Task: estimate the ML-r2SCAN+rVV10 with HSE06 band edges result for Fm-3m Pd(100) on Fm-3m CaO(100) (remark: this method failed a lab check).
Answer: electron barrier 2.94 eV

Q: What does ML-r2SCAN+rVV10 with HSE06 band edges give for C2/m Ni3Sn4(100) on Pca21 HfO2(100), fit 2 (remark: this method failed a lab check)?
A: The electron barrier is 1.70 eV.

Task: estimate the ML-r2SCAN+rVV10 with HSE06 band edges result for the rhombohedral Zr3O(0001)/trigonal Pd3P2S8(0001) interface (remark: this method failed a lab check).
Answer: electron barrier 1.04 eV

Task: estimate the ML-r2SCAN+rVV10 with HSE06 band edges result for the hexagonal Ta2AlC(0001)/antifluorite K2Te(110) interface (remark: this method failed a lab check).
Answer: electron barrier 0.20 eV

Q: What does ML-r2SCAN+rVV10 with HSE06 band edges give for the rhombohedral PdCoO2(0001)/rhombohedral Bi2Te2S(0001) interface (remark: this method failed a lab check)?
A: The electron barrier is -0.72 eV.

Task: estimate the ML-r2SCAN+rVV10 with HSE06 band edges result for the hexagonal TaS2(0001)/orthorhombic NdRhO3(100) interface (remark: this method failed a lab check; 4f levels left out).
Answer: electron barrier 1.22 eV

Q: What does ML-r2SCAN+rVV10 with HSE06 band edges give for the orthorhombic ZrTe5(010)/cubic TbNiSb(110) interface (remark: this method failed a lab check; 4f levels left out)?
A: The electron barrier is 0.24 eV.

Task: estimate the ML-r2SCAN+rVV10 with HSE06 band edges result for the hexagonal Ru(10-10)/orthorhombic Ta3N5(023) interface (remark: this method failed a lab check).
Answer: electron barrier 0.32 eV